Rb3NdF6 (Fm-3m) / ML-DFT-r2SCAN (remark: 4f levels left out) / pressure coefficient of the band gap dE_g/dP 64 meV/GPa
ZrSc4Si4 (I4/m) / ML-DFT-r2SCAN / interband ε_2 at 2 eV 18
Ca2SiSe4 (Pnma), Si-site Al (AlSi) / ML-DD-RSH-CAM (remark: further charges may be stable) / E_CBM - E(0/-) 3.0 eV
ScPd–InAlP2(001) interface / ML-r2SCAN with HSE06 band edges (remark: this method failed a lab check) / Schottky barrier to the valence band 1.4 eV